Approximate values from a learned model for real and hypothetical materials

We ran ML-r2SCAN+rVV10 on HoTaGeSb2O11 [P2/c, #13] and found that its electron effective mass is 0.58 m_e.
When the bismuth lutetium oxide Bi3Lu5O12 [Pnma, #62] is calculated with ML-r2SCAN+rVV10, the electron effective mass is 1.46 m_e.
When KHIF [Ima2, #46] is calculated with ML-r2SCAN meta-GGA, the electron effective mass is 0.38 m_e.
When CuAgTeS3 [Pmm2, #25] is calculated with ML-r2SCAN meta-GGA, the electron effective mass is 0.57 m_e.
We ran ML-r2SCAN+U on tin niobate [C2/m, #12] and found that its electron effective mass is 1.90 m_e.
We ran ML-r2SCAN meta-GGA on Ca4Sb2O [I4/mmm] and found that its electron effective mass is 0.29 m_e.
We ran ML-r2SCAN+rVV10 on nickel metaphosphate [C2, #5] and found that its electron effective mass is 26.1 m_e.
We ran ML-r2SCAN+U on the manganese tin fluoride MnSnF6 [R-3, #148] and found that its electron effective mass is 0.63 m_e.
We ran ML-r2SCAN+rVV10 on the indium gallium iodide In5GaI6 [P1, #1] and found that its electron effective mass is 0.42 m_e.
When InGaTe6MoO24 [P21/m, #11] is calculated with ML-r2SCAN+rVV10, the electron effective mass is 0.57 m_e.
We ran ML-r2SCAN+U+rVV10 on Ti6CCl12 [P1, #1] and found that its electron effective mass is 19.3 m_e.
When tricalcium silicate [P63mc, #186] is calculated with ML-r2SCAN meta-GGA, the electron effective mass is 0.53 m_e.
We ran ML-r2SCAN+rVV10 on Cs5HBr4 [Immm, #71] and found that its electron effective mass is 0.64 m_e.
We ran ML-r2SCAN+U on BaMn(SeO4)2 [R-3] and found that its electron effective mass is 0.52 m_e.
When BiPbS2Br [R-3, #148] is calculated with ML-r2SCAN meta-GGA, the electron effective mass is 0.35 m_e.
We ran ML-r2SCAN+rVV10 on BaLaAgTeS2 [Cmcm, #63] and found that its electron effective mass is 0.95 m_e.
When GeRuSe [Pmn21, #31] is calculated with ML-r2SCAN+rVV10, the electron effective mass is 0.85 m_e.
We ran ML-HSE06 with spin-orbit coupling where it matters, over all directions on MgAsS3 [Ibca, #73] and found that its electron effective mass is 0.73 m_e.
We ran ML-r2SCAN+U on NaAu3O6(GdO4)2 [P21/m, #11] and found that its electron effective mass is 3.4 m_e.
When the potassium lutetium vanadium oxide K3LuV2O8 [P-3m1, #164] is calculated with ML-r2SCAN meta-GGA, the electron effective mass is 1.88 m_e.
When Ge2P2S6 [R-3] is calculated with ML-r2SCAN+rVV10, the electron effective mass is 0.71 m_e.
We ran ML-r2SCAN meta-GGA on the cesium indium rhodium fluoride CsInRhF6 [P3m1, #156] and found that its electron effective mass is 8.2 m_e.
We ran ML-r2SCAN+rVV10 on Cs3K3RbGdH6Cl16 [P2/m, #10] and found that its electron effective mass is 38 m_e.
When TaC2O6 [Pbam, #55] is calculated with ML-r2SCAN+rVV10, the electron effective mass is 1.25 m_e.